AsCs2LiO4 in Cmc2_1 by ML-r²SCAN => maximum thickness-mode electromechanical coupling coefficient k_t² 0.07 %